Estimated by a model fitted to DFT

Task: estimate the ML-r2SCAN+rVV10 result for ZnAl2Se4(100) [I-4] on an AlP(100) [F-43m] substrate.
Answer: work of separation 1.2 J/m²